ML-r²SCAN with hybrid band edges predicts that the a-Ti0.6Ga0.4O1.1N0.47/4H-SiC interface (remark: a learned potential made the glass; this method failed a lab check) has a conduction band offset (CBO, Ti0.6Ga0.4O1.1N0.47 relative to 4H-SiC) of -0.54 eV.

ML-r²SCAN with hybrid band edges predicts that amorphous Tm0.6La0.4O1.5 on 4H-SiC (remark: a learned potential made the glass; this method failed a lab check; 4f levels left out) has a conduction band offset (CBO, Tm0.6La0.4O1.5 relative to 4H-SiC) of 0.06 eV.

ML-r²SCAN with hybrid band edges gives the a-SiO1.71N0.19/AlGaAs2 interface (remark: a learned potential made the glass; this method failed a lab check) a conduction band offset (CBO, Si1O1.71N0.19 relative to AlGaAs2) of 2.81 eV.

ML-r²SCAN with hybrid band edges predicts that the a-CaZrO3/GaN interface (remark: a learned potential made the glass; this method failed a lab check) has a conduction band offset (CBO, CaZrO3 relative to GaN) of 1.66 eV.

ML-r²SCAN with hybrid band edges predicts that the a-Si0.7Hf0.3O2/monolayer MoS2 interface (remark: a learned potential made the glass; this method failed a lab check) has a conduction band offset (CBO, Si0.7Hf0.3O2 relative to MoS2) of 2.81 eV.

ML-r²SCAN with hybrid band edges gives the a-Be0.9Si0.1O1.1/InGaAs2 interface (remark: a learned potential made the glass; this method failed a lab check) a conduction band offset (CBO, Be0.9Si0.1O1.1 relative to InGaAs2) of 4.16 eV.

ML-r²SCAN with hybrid band edges gives the a-Ta0.7Ho0.3O2.2/monolayer MoS2 interface (remark: a learned potential made the glass; this method failed a lab check; 4f levels left out) a conduction band offset (CBO, Ta0.7Ho0.3O2.2 relative to MoS2) of 1.67 eV.

ML-r²SCAN with hybrid band edges gives the a-Ga0.7Y0.3O1.5/4H-SiC interface (remark: a learned potential made the glass; this method failed a lab check) a conduction band offset (CBO, Ga0.7Y0.3O1.5 relative to 4H-SiC) of -0.54 eV.

ML-r²SCAN with hybrid band edges predicts that amorphous P0.8Ho0.2O2.3 on 4H-SiC (remark: a learned potential made the glass; this method failed a lab check; 4f levels left out) has a conduction band offset (CBO, P0.8Ho0.2O2.3 relative to 4H-SiC) of 4.20 eV.

ML-r²SCAN with hybrid band edges gives the a-Ti0.7Hf0.3O2/InGaAs2 interface (remark: a learned potential made the glass; this method failed a lab check) a conduction band offset (CBO, Ti0.7Hf0.3O2 relative to InGaAs2) of 1.66 eV.

ML-r²SCAN with hybrid band edges gives amorphous SiZrO4 on GaAs (remark: a learned potential made the glass; this method failed a lab check) a conduction band offset (CBO, SiZrO4 relative to GaAs) of 2.45 eV.

ML-r²SCAN with hybrid band edges gives the a-Ge0.9Zr0.1O1.33N0.15/GaN interface (remark: a learned potential made the glass; this method failed a lab check) a conduction band offset (CBO, Ge0.9Zr0.1O1.33N0.15 relative to GaN) of 0.91 eV.